Machine-learning estimates, not calculations

rhombohedral MoB2-type MoB2(01−12)–Rh(111) interface by ML-r2SCAN+rVV10 (remark: this method has passed no lab check, and failed one on pairs that react) -> reversible work per unit area to separate the interface into two free surfaces 4.34 J/m²
fcc Ag(100) deposited on fergusonite GdNbO4(22-1) by ML-r2SCAN+rVV10 (remark: this method failed a lab check: work of separation) -> work per unit area to separate the interface into two free surfaces 0.84 J/m²
cubic TiRu(100) deposited on hexagonal BaAg5(0001) by ML-r2SCAN+rVV10 -> work per unit area to separate the interface into two free surfaces 2.68 J/m²
orthorhombic Ti9Se2(010) deposited on tetragonal Zr9S2(001) by ML-r2SCAN+rVV10 -> work per unit area to separate the interface into two free surfaces 2.79 J/m²
tetragonal Ta2Ni(101) deposited on cubic TiN(100) by ML-r2SCAN+rVV10 -> work per unit area to separate the interface into two free surfaces 3.34 J/m²
P63/mmc Pt2B(10-10) on Immm CsS(010) by ML-r2SCAN+rVV10 (remark: this method failed a lab check: work of separation) -> work per unit area to separate the interface into two free surfaces 0.91 J/m²
α-V3S(101) deposited on hexagonal SrPd5(11-21) by ML-r2SCAN+rVV10 -> work per unit area to separate the interface into two free surfaces 3.74 J/m²
fcc Ag(100) deposited on tetragonal NbTe4(110) by ML-r2SCAN+rVV10 -> work per unit area to separate the interface into two free surfaces 0.88 J/m²